ZnRh₂Zr₆ (space group C2/m, #12)
functional: ML-r²SCAN
resistivity–mean free path product along the best axis: 12.5 ×10⁻¹⁶ Ω m²

Sr₆Sb₆Pt₁₉Au₂ (space group P4/m, #83)
functional: ML-r²SCAN
resistivity–mean free path product along the best axis: 19.9 ×10⁻¹⁶ Ω m²

DyMn2 (space group Cmcm)
functional: ML-r²SCAN
resistivity–mean free path product along the best axis: 17.0 ×10⁻¹⁶ Ω m²

In₃Cr₉O₂ (space group C2, #5)
functional: ML-r²SCAN
resistivity–mean free path product along the best axis: 38.6 ×10⁻¹⁶ Ω m²

TiRu₂Ta (space group P4/mmm, #123)
functional: ML-r²SCAN
resistivity–mean free path product along the best axis: 8.6 ×10⁻¹⁶ Ω m²

CoFe₃₈Er₇P₂₃ (space group I4/m, #87)
functional: ML-r²SCAN
resistivity–mean free path product along the best axis: 28.1 ×10⁻¹⁶ Ω m²

Ca3Zn4Ga7 (space group C2/m)
functional: ML-r²SCAN
resistivity–mean free path product along the best axis: 13.5 ×10⁻¹⁶ Ω m²

Lu2Al3B6 (space group Cmmm)
functional: ML-r²SCAN
resistivity–mean free path product along the best axis: 12.8 ×10⁻¹⁶ Ω m²

AuZr₃O (space group Cmcm, #63)
functional: ML-r²SCAN
resistivity–mean free path product along the best axis: 11.7 ×10⁻¹⁶ Ω m²

Pt₄CeB (space group P6/mmm, #191)
functional: ML-r²SCAN
resistivity–mean free path product along the best axis: 10.8 ×10⁻¹⁶ Ω m²

ZrRhCa₂O₆ (space group P2₁/c, #14)
functional: ML-r²SCAN
resistivity–mean free path product along the best axis: 58.2 ×10⁻¹⁶ Ω m²

AlFe₅Ge₂ (space group I4/mcm, #140)
functional: ML-r²SCAN
resistivity–mean free path product along the best axis: 14.8 ×10⁻¹⁶ Ω m²

Zn₉Ir₁₅Co₈ (space group P3m1, #156)
functional: ML-r²SCAN
resistivity–mean free path product along the best axis: 9.9 ×10⁻¹⁶ Ω m²

Al₂AsO₂ (space group I4/mmm, #139)
functional: ML-r²SCAN
resistivity–mean free path product along the best axis: 13.4 ×10⁻¹⁶ Ω m²

BaGaSn3 (space group I4mm)
functional: ML-r²SCAN
resistivity–mean free path product along the best axis: 12.0 ×10⁻¹⁶ Ω m²

Sn₄Au₃BeBa₂ (space group P-4m2, #115)
functional: ML-r²SCAN
resistivity–mean free path product along the best axis: 15.0 ×10⁻¹⁶ Ω m²

Y₄Np₂Si₅Ni₉Ge₁₀ (space group Pmm2, #25)
functional: ML-r²SCAN
resistivity–mean free path product along the best axis: 17.1 ×10⁻¹⁶ Ω m²

Ir₂Mg₃Nb₂ (space group C2/m, #12)
functional: ML-r²SCAN
resistivity–mean free path product along the best axis: 16.2 ×10⁻¹⁶ Ω m²

ScPAsO (space group P4/nmm, #129)
functional: ML-r²SCAN
resistivity–mean free path product along the best axis: 12.7 ×10⁻¹⁶ Ω m²

Al₄Rh₃Ca₂ (space group Fmmm, #69)
functional: ML-r²SCAN
resistivity–mean free path product along the best axis: 14.5 ×10⁻¹⁶ Ω m²

Ir₂TaTi (space group P4/mmm, #123)
functional: ML-r²SCAN
resistivity–mean free path product along the best axis: 9.1 ×10⁻¹⁶ Ω m²

Hf₂GeIn (space group Cmcm, #63)
functional: ML-r2SCAN+rVV10
resistivity–mean free path product along the best axis: 15.0 ×10⁻¹⁶ Ω m²

In₆AgCa (space group P4/mmm, #123)
functional: ML-r²SCAN
resistivity–mean free path product along the best axis: 16.7 ×10⁻¹⁶ Ω m²

La3SrPd4 (space group P4/mmm)
functional: ML-r²SCAN
resistivity–mean free path product along the best axis: 13.6 ×10⁻¹⁶ Ω m²

Os₂V₂H₃ (space group Pbam, #55)
functional: ML-r²SCAN
resistivity–mean free path product along the best axis: 11.4 ×10⁻¹⁶ Ω m²

Ti₃HfO₄ (space group Cmmm, #65)
functional: ML-r²SCAN
resistivity–mean free path product along the best axis: 17.5 ×10⁻¹⁶ Ω m²

RhTiLaB₂C (space group I-4m2, #119)
functional: ML-r²SCAN
resistivity–mean free path product along the best axis: 19.2 ×10⁻¹⁶ Ω m²

La₄SrBa₃ (space group Pmn2₁, #31)
functional: ML-r²SCAN
resistivity–mean free path product along the best axis: 48.1 ×10⁻¹⁶ Ω m²

Ag₅Si₂S₇ (space group C2, #5)
functional: ML-r²SCAN
resistivity–mean free path product along the best axis: 38.4 ×10⁻¹⁶ Ω m²

Ti8Co3Sb4 (space group P-4m2)
functional: ML-r²SCAN
resistivity–mean free path product along the best axis: 21.1 ×10⁻¹⁶ Ω m²

HfCu2Pd2S2O3 (space group P-31m)
functional: ML-r²SCAN
resistivity–mean free path product along the best axis: 18.2 ×10⁻¹⁶ Ω m²

Ta₅IrSc₆ (space group P1, #1)
functional: ML-r²SCAN
resistivity–mean free path product along the best axis: 15.3 ×10⁻¹⁶ Ω m²